These calculated values have been blurred a little, so none is exact

1. zinc blende GaAs in F-43m, no. 216, S–Se defect pair (SAs–SeAs): approximate HSE06 hybrid DFT binding energy (positive if they attract) (Fermi level at mid-gap) -0.08 eV
2. bixbyite In2O3 in Ia-3, no. 206, F–Ga defect pair (FO–GaIn): approximate HSE06 hybrid DFT binding energy (positive if they attract) (between neutral defects) 0.12 eV